Surrogate-model predictions

estimated HSE06 gives the (Co$_{i}$–Si$_{Hf}$) defect complex in monoclinic hafnium dioxide (space group P2$_1$/c) (remark: shallow levels aren't counted) a (1+/0) CTL above the VBM of 3.96 eV. ML-HSE06 gives the (Sc$_{Si}$–Sc$_{C}$) defect complex in 4H-carborundum an E$_{bind}$ (positive means attraction) for Fermi energy at the conduction band edge of -0.32 eV.